# Values estimated by a neural network for known or invented materials (not calculations)

Formula  Symmetry  Theory  Result
CaPd2Tl  Fm-3m  ML-r2SCAN, quasi-harmonic to first order  αV/3 at 300 K (r2SCAN) 27 10⁻⁶/K
La₂Y₅RhC₆  C2/m  ML-DFT-r2SCAN  direction-averaged coefficient of linear thermal expansion (CLTE) at 300 K 8 10⁻⁶/K
Cs₃AcAs₂O₆  P3̄m1  ML-r2SCAN, quasi-harmonic to first order  αV/3 at 300 K (r2SCAN) 16 10⁻⁶/K
LuGa₈V₇O₂₄  P3̄m1  ML-r2SCAN+U+rVV10  direction-averaged coefficient of linear thermal expansion (CLTE) at 300 K 6 10⁻⁶/K
Lu₆ZrNb₃Ag₈Sn₈  P1  ML-r2SCAN, quasi-harmonic to first order  αV/3 at 300 K (r2SCAN) 11 10⁻⁶/K
Cr4Si5Sn2C  P-1  ML-DFT-r2SCAN  direction-averaged coefficient of linear thermal expansion (CLTE) at 300 K 11 10⁻⁶/K
HTi₄N₅  Immm  ML-r2SCAN+rVV10, quasi-harmonic to first order  αV/3 at 300 K (r2SCAN) 10 10⁻⁶/K
La₂CI  Pmm2  ML-r2SCAN, quasi-harmonic to first order  αV/3 at 300 K (r2SCAN) 12 10⁻⁶/K